# Output of a DFT surrogate for materials that may not exist (not simulated directly)

We ran ML-HSE06 on rhombohedral CoF₆Fr (space group R3̄, no. 148) and found that its predicted band gap is 2.78 eV.